Surrogate-model predictions

- 3C-SiC (F-43m, #216), Si-vacancy-assisted migration of Si-site K, 1+ charge state: estimated DFT (r2SCAN) migration barrier 5.31 eV